A fitted model's guesses for known or invented materials.

ML-r²SCAN run on Cs3BiF7 (space group Cm), (10-1) surface finished: predicted Eg,surf = 0.67 eV
ML-r²SCAN run on InF3 (indium(III) fluoride) (space group P-3c1, No. 165), (10-10) face finished: predicted Eg,surf = 3.64 eV
ML-r²SCAN run on ZnSiSb2 (space group I-42d, No. 122), (101) face finished: predicted Eg,surf = 0.48 eV
ML-r²SCAN run on TlSb4F13 (space group I-4, No. 82), (100) face finished: predicted Eg,surf = 5.06 eV
ML-r2SCAN+rVV10 run on LaInS3 (space group Pnma), (102) surface finished: predicted Eg,surf = 1.26 eV
ML-r2SCAN+U run on FeVMoO7 (space group P-1, No. 2), (10-1) face finished: predicted Eg,surf = 2.53 eV
ML-r²SCAN run on Hg3BeO4 (space group I-42m, No. 121), (102) face finished: predicted Eg,surf = 0.06 eV
ML-r²SCAN run on La3Al2GaN6 (space group P-4m2, No. 115), (001) face finished: predicted Eg,surf = 1.23 eV
ML-r2SCAN+U run on BaMoF6 (space group P-1, No. 2), (10-1) face finished: predicted Eg,surf = 1.81 eV
ML-r²SCAN run on YFeSb (space group F-43m, No. 216), (110) face finished: predicted Eg,surf = 0.27 eV
ML-r²SCAN run on Eu2SiO5 (space group C2/c, No. 15), (100) face finished: predicted Eg,surf = 0.64 eV
ML-r²SCAN run on perovskite TmRhO3, (100) face (remark: 4f levels left out) finished: predicted Eg,surf = 0.50 eV
ML-r²SCAN run on Ag2InGaSe4 (space group I-42m, No. 121), (100) face finished: predicted Eg,surf = 0.20 eV
ML-r²SCAN run on CrN4 (space group C2/c), (110) surface finished: predicted Eg,surf = 0.47 eV
ML-r2SCAN+U run on RbNiBr3 (rubidium nickel tribromide) (space group P63/mmc, No. 194), (21-30) face finished: predicted Eg,surf = 1.99 eV
ML-r²SCAN run on NiSe (space group P63/mmc), (10-10) surface finished: predicted Eg,surf = 0.16 eV
ML-r²SCAN run on FeNb3O9 (space group Pmc21, No. 26), (100) face finished: predicted Eg,surf = 2.07 eV
ML-r²SCAN run on Zn5CdH2C3O10 (space group P42/nmc), (104) surface finished: predicted Eg,surf = 2.45 eV
ML-r²SCAN run on Mg3TiS5 (space group I4/mcm, No. 140), (112) face finished: predicted Eg,surf = 1.15 eV
ML-r2SCAN+U run on AgV(SO4)2 (space group R-3, No. 148), (0001) face finished: predicted Eg,surf = 1.62 eV
ML-r2SCAN+U run on KNiCl3 (space group P63/mmc), (11-20) surface finished: predicted Eg,surf = 2.71 eV
ML-r²SCAN run on MgHfGe3O9 (space group R-3, No. 148), (0001) face finished: predicted Eg,surf = 4.25 eV
ML-r²SCAN run on InAlN2 (space group Pmc21, No. 26), (100) face finished: predicted Eg,surf = 1.46 eV
ML-r²SCAN run on SrSnF6 (space group R-3), (0001) surface finished: predicted Eg,surf = 6.13 eV
ML-r²SCAN run on La2ScFeO6 (space group P21/c, No. 14), (10-1) face finished: predicted Eg,surf = 2.45 eV
ML-r²SCAN run on In2HfO6 (space group P42/mnm, No. 136), (100) face finished: predicted Eg,surf = 0.78 eV
ML-r2SCAN+rVV10 run on Mg2O3 (space group R-3), (0001) surface finished: predicted Eg,surf = 3.73 eV
ML-r²SCAN run on Cs2AgO(NO3) (space group Pca21), (010) surface finished: predicted Eg,surf = 1.23 eV
ML-r²SCAN run on NaCd2ClO6 (space group P21/c, No. 14), (100) face finished: predicted Eg,surf = 2.54 eV
ML-r²SCAN run on Sr3InN3 (space group Cmcm), (110) surface finished: predicted Eg,surf = 0.34 eV
ML-r2SCAN+rVV10 run on C8H7GdO9 (space group P-1, No. 2), (010) face finished: predicted Eg,surf = 4.01 eV
ML-r2SCAN+U run on CrWO6 (space group C2/m), (11-2) surface finished: predicted Eg,surf = 1.29 eV